P63/mmc LiO(11-20) on P42/nmc SnO2(100), fit 2 by ML-r2SCAN+rVV10 with HSE06 band edges -> conduction band step from SnO2 to LiO 2.67 eV
P3121 GaPO4(10-12) on I4/mmm Bi2O2Se(103) by ML-r2SCAN+rVV10 with HSE06 band edges -> conduction band step from Bi2O2Se to GaPO4 2.71 eV
NiBr2(0001)/CuGaS2(110) heterointerface by ML-r2SCAN+rVV10 with HSE06 band edges -> conduction band step from CuGaS2 to NiBr2 -0.01 eV
Fm-3m LiF(100) on Fm-3m Li2Se(110) by ML-r2SCAN+rVV10 with HSE06 band edges -> conduction band step from Li2Se to LiF 3.23 eV
AlP(110)/monoclinic Ga2O3(100) heterointerface by ML-r2SCAN+rVV10 with HSE06 band edges -> conduction band step from Ga2O3 to AlP 0.72 eV
tetragonal ZrO2(001)/AlInP2(112) [zincblende (110)] heterointerface, lattice match 2 by ML-r2SCAN+rVV10 with HSE06 band edges -> conduction band step from AlInP2 to ZrO2 0.00 eV
MgSe(100)/NiWO4(120) heterointerface by ML-r2SCAN+rVV10 with HSE06 band edges -> conduction band step from NiWO4 to MgSe 0.68 eV
ZnSe(100)/Gd3BiO3(001) heterointerface by ML-r2SCAN+rVV10 with HSE06 band edges (remark: 4f levels left out) -> conduction band step from Gd3BiO3 to ZnSe -0.63 eV